Predictions of a model fitted to DFT for real and hypothetical materials (not calculations):

ML-HSE06 + SOC gives the junction between In0.625Ga0.375As and In0.8125Ga0.1875P, (001) orientation, at the in-plane lattice constant of InP (remark: this method failed a lab check) a barrier height for electrons going from In0.625Ga0.375As to In0.8125Ga0.1875P of 0.4 eV.
ML-HSE06 + SOC predicts that the junction between Al0.75Ga0.25Sb and GaAs0.625Sb0.375, (001) orientation, at the in-plane lattice constant of GaSb (remark: this method failed a lab check) has a barrier height for electrons going from Al0.75Ga0.25Sb to GaAs0.625Sb0.375 of -1.0 eV.